Estimated by a model fitted to DFT

I4/mcm W5Si3(101) on P-3m1 Ta2C(0001) / surrogate r²SCAN+rVV10 / work of separation W_sep: 5.1 J/m²
C15 YRh2(111)/monoclinic Pd7Se2(100) interface / surrogate r²SCAN+rVV10 / work of separation W_sep: 3.8 J/m²
tetragonal Zr3GeO8(001)/orthorhombic Ca2Sn(100) interface / surrogate r²SCAN+rVV10 / work of separation W_sep: 1.2 J/m²
monoclinic TiO(20-1)/Mn5Si3-type Y5Si3(10-10) interface / surrogate r²SCAN+rVV10 / work of separation W_sep: 1.9 J/m²
interface between Re(0001) and rhombohedral perovskite-structured LaAlO3(11−20) / surrogate r²SCAN+rVV10 (remark: this method failed a lab check: a work of adhesion's change between two substrates) / work of separation W_sep: 1.5 J/m²
tetragonal Zr3GeO8(001)/rock-salt TbN(100) interface / surrogate r²SCAN+rVV10 / work of separation W_sep: 1.8 J/m²
hexagonal Ti2GaC(0001)/rhombohedral AgScO2(01-12) interface / surrogate r²SCAN+rVV10 (remark: this method failed a lab check: work of separation) / work of separation W_sep: 3.5 J/m²
Pu2C3-type Y2C3(110)/orthorhombic LaYO3(100) interface / surrogate r²SCAN+rVV10 (remark: this method failed a lab check: work of separation) / work of separation W_sep: 1.8 J/m²
P4/mbm Hf3Si2(100) on P6/mmm YCu5(0001) / surrogate r²SCAN+rVV10 / work of separation W_sep: 3.5 J/m²
interface between V(110) and cuprite-structured Cu2O(111) / surrogate r²SCAN+rVV10 (remark: this method failed a lab check: a work of adhesion's change between two substrates) / work of separation W_sep: 4.1 J/m²
cubic ScPt(110)/rock-salt NaI(110) interface / surrogate r²SCAN+rVV10 (remark: this method failed a lab check: work of separation) / work of separation W_sep: 0.6 J/m²
Fd-3m LiZn(100) on P63/mmc BN(0001) / surrogate r²SCAN+rVV10 (remark: this method failed a lab check: work of separation) / work of separation W_sep: 0.3 J/m²
Aem2 Ta3S2(010) on P42/mnm IrO2(100) / surrogate r²SCAN+rVV10 / work of separation W_sep: 2.2 J/m²
rhombohedral GaF3(01-12)/rhombohedral RbErO2(10-14) interface / surrogate r²SCAN+rVV10 / work of separation W_sep: 0.7 J/m²
fcc Cu(111)/hexagonal Pd2Ge(10-10) interface / surrogate r²SCAN+rVV10 / work of separation W_sep: 2.9 J/m²
tetragonal Ir3Si(101)/tetragonal Ti2N(210) interface / surrogate r²SCAN+rVV10 / work of separation W_sep: 5.2 J/m²
pyrite-type PdAs2(111)/hexagonal Ru(0001) interface / surrogate r²SCAN+rVV10 / work of separation W_sep: 3.4 J/m²
fcc Ac(100)/cubic BaSnO3(100) interface / surrogate r²SCAN+rVV10 (remark: this method failed a lab check: work of separation) / work of separation W_sep: 3.3 J/m²
marcasite-type NiSb2(010)/α-Li3N(10-10) interface / surrogate r²SCAN+rVV10 (remark: this method failed a lab check: work of separation) / work of separation W_sep: 0.8 J/m²
orthorhombic YGe(111)/CrB-type NiB(010) interface / surrogate r²SCAN+rVV10 / work of separation W_sep: 2.4 J/m²
cubic HfB12(110)/hexagonal FeSn(10-10) interface / surrogate r²SCAN+rVV10 / work of separation W_sep: 2.6 J/m²
Pm-3n Nb3Pt(110) on Pm-3m CsBr(110) / surrogate r²SCAN+rVV10 (remark: this method failed a lab check: work of separation) / work of separation W_sep: 0.9 J/m²
P63/mmc Sr(10-10) on P63mc InN(0001)B / surrogate r²SCAN+rVV10 (remark: this method failed a lab check: work of separation) / work of separation W_sep: 2.9 J/m²
hexagonal WB2(10-12)/antiperovskite Ti3InN(100) interface / surrogate r²SCAN+rVV10 / work of separation W_sep: 4.4 J/m²